Surrogate-model predictions

formula  theory  W_sep [J/m2]
P4/mmm NbRu(110) on top of Cmce Ga(111)  ML-r2SCAN+rVV10  3.31
Fd-3m ZnAl2O4(100) on top of I4/mmm Ca2ZnN2(001)  ML-r2SCAN+rVV10  1.64